Predictions of a model fitted to DFT for real and hypothetical materials (not simulated directly).

With ML-r2SCAN with HSE06's shift, we obtain for amorphous Al70Zr20Hf10 oxide (remark: a learned potential made the glass; this method failed a lab check) a refractive index at 633 nm of 1.85.
With ML-r2SCAN with HSE06's shift, we obtain for amorphous Si60La34B6 oxide (remark: a learned potential made the glass; this method failed a lab check) a refractive index at 633 nm of 1.71.
Calculations on Y<sub>2</sub>O<sub>3</sub>-Ta<sub>2</sub>O<sub>5</sub> glass (49 mol% Ta<sub>2</sub>O<sub>5</sub>, balance Y<sub>2</sub>O<sub>3</sub>) with ML-r2SCAN with HSE06's shift (remark: a learned potential made the glass; this method failed a lab check) yield a refractive index at 633 nm of 2.06.
With ML-r2SCAN with HSE06's shift, we obtain for TiO<sub>2</sub>-HfO<sub>2</sub>-ZrO<sub>2</sub> glass (21 mol% HfO<sub>2</sub> and 19 mol% ZrO<sub>2</sub>, balance TiO<sub>2</sub>) (remark: a learned potential made the glass; this method failed a lab check) a refractive index at 633 nm of 2.31.